Learned estimates of DFT results for possibly hypothetical materials (not first-principles results)

[ML-HSE06 hybrid DFT] Fr2AuBr3 in No. 62, (001) face, from the bulk band edges: ionisation energy = 5.48 eV
[ML-r2SCAN meta-GGA] InGaTeO6 in No. 163, (3-1-21) face: ionisation energy = 7.23 eV
[ML-r2SCAN+U] YbCoGaO4 in No. 160: effective mass of holes = 5.8 m0
[ML-RPBE] Ca6Al2ZnSi6 in No. 71, (121) face: RPBE adsorption energy of OH = -1.60 eV
[ML-r2SCAN meta-GGA] In2Ga2Re4Sb7Au6 in No. 38: bulk modulus B0 = 113 GPa
[ML-r2SCANh] NaYMgWO6 in No. 7: high-frequency dielectric constant = 3.90
[ML-HSE06 hybrid DFT] ordered In1.5Al1.5AsO3 in No. 6: predicted VBM–CBM gap = 1.19 eV
[ML-r2SCAN meta-GGA] Zr2SbN2 in No. 194: E_form = -1.41 eV per atom
[ML-r2SCAN meta-GGA] NaSn2S3 in Immm, (001) surface: surface energy per unit area = 0.23 J m-2
[ML-r2SCAN meta-GGA] orthorhombic CsAlH4: high-frequency dielectric constant = 2.50
[ML-r2SCAN meta-GGA] FePdSb6 in No. 12, (001) face: electron work function = 4.63 eV
[ML-r2SCAN+rVV10] Te(10-10) [P3_121]/NiF2(100) [P4_2/mnm] (remark: this method failed a lab check): work of separation = 0.29 J m-2
[ML-r2SCAN+rVV10] bilayer PtBi2S4 (remark: this method failed a lab check): work of separation = 0.393 J m-2
[ML-r2SCAN+rVV10] 1L-h-BN/TaC(100) interface: energy per unit area to separate the interface into unrelaxed slabs = 0.42 J m-2
[ML-HSE06 hybrid DFT] Sc3InAs2P2 in No. 122: high-frequency dielectric constant = 11.6
[ML-r2SCAN meta-GGA] Fe4Ta2C3Te3 in C2/c: ħω_p = 1.51 eV
[ML-r2SCAN+rVV10 with HSE06 band edges] In(001) [I4/mmm]/B(10-11) [R-3m] stack, lattice match 2 (remark: this method failed a lab check): Schottky barrier height for electrons = 1.61 eV
[ML-r2SCAN+rVV10] LaCuSnS3 in No. 62, (011) face: ionisation energy = 4.86 eV
[ML-r2SCAN+rVV10] Mg2RhAu in No. 225, (110) face: electron work function = 4.30 eV
[ML-r2SCAN meta-GGA] CdAl2O4 in No. 122, neutral V_O, O-rich: E_form = 5.50 eV
[ML-r2SCAN+rVV10] C12H8O4N2 in P-1: shear modulus = 7.1 GPa
[ML-r2SCAN meta-GGA] largely disordered W3La/a-Al2O3 (remark: a learned potential made the glass): work per unit area to separate the interface without relaxation = 3.42 J m-2
[ML-r2SCAN meta-GGA] amorphous SiO2/HfO2 with an oxide layer of 75% Li and 25% Gd (remark: a learned potential made the glass; this method failed a lab check; the HfO2 is largely crystalline): change in threshold voltage = -0.772 V
[ML-r2SCAN meta-GGA] CdMnSiO5 in No. 15: CBM effective mass = 2.19 m0